Estimates, from a fitted model

For each compound: ML-estimated band gap [electronvolts]; ML-estimated thermal conductivity λ [W m⁻¹ K⁻¹]; ML-estimated atomic volume [Å³ per atom]
Cs2SI6 (P21/c) = 1.62 0.50 42.3
HgAg₂SiS₄ = 2.20 0.401 22.0
Sr₂V₂Te₂O₁₁ = 3.08 1.70 14.95
Ba6Cr4B14O33 = 2.97 2.69 11.78
MgAg2GeS4 = 2.73 0.66 22.1
Sn0.63Ge0.37S2 = 2.75 2.69 24.9
InP₀.₉₅N₀.₀₅ = 1.15 20.2 24.9
CuH₂SiSe₄ (R3̄) = 2.39 1.66 20.4
CrH₉N₃Cl₃ = 2.96 1.89 11.35
cubic K₂SnI₆ = 1.46 0.485 41.6
SnSbCo = 0.10 10.2 19.87
KZnI₃ = 3.82 0.476 39.0
Tl₂SiS₂.₉₆O₀.₀₄ = 2.35 0.482 26.3
Ca₀.₉₂Sr₀.₀₈O = 6.62 9.7 14.17
Tl₄SeI₆ (P4/mnc) = 1.76 0.296 38.5
EuMg2F6 (P4/mmm) = 4.90 3.46 13.24